Machine-learning estimates, not calculations

monoclinic HfO2, mobile interstitial N with charge -3 by ML-r2SCAN => activation energy for migration 2.34 eV
ZrO2 in P42/nmc, Hf migration by the interstitial mechanism, tetragonal, charge +4 by ML-HSE06 => hopping barrier for long-range diffusion 2.73 eV
SiC in F-43m, bismuth hopping via vacancies, 3C, on Si's site, paired with a vacancy of Si, charge -2 by surrogate r2SCAN => activation energy for migration 3.64 eV
GeO2, interstitial Co atoms in charge state +1, α-quartz by surrogate r2SCAN => long-range migration barrier 0.32 eV